These calculated values have been blurred a little, so none is exact

When C on O's site next to a vacancy of O in monoclinic HfO2 (P21/c) is calculated with approximate HSE06, the energy gain upon C_O(-2) + v_O(+2) → C_O–v_O(0) is 2.37 eV.